# Surrogate-model predictions for possibly hypothetical materials (not calculations)

We ran ML-SCAN on monoclinic hafnium molybdenum oxide HfMoO₄ [P2₁/c] and found that its E_f is -2.91 eV per atom.

We ran ML-r2SCAN+rVV10 with HSE06 band edges on TaON(111) (P2₁/c) covered by CaWO₄(001) (I4₁/a) and found that its ΔE_v (film relative to the substrate) is -2.07 eV.

We ran ML-r2SCAN+U on Pt2V2O9 [Cmce] and found that its E_f is -1.52 eV per atom.

When a film of AlInP₂(100) (P-4m2) [zincblende (110)] on Si₃N₄(10-10) (P31c) is calculated with ML-r2SCAN+rVV10 (remark: this method failed a lab check), the work of separation is 2.04 J/m^2.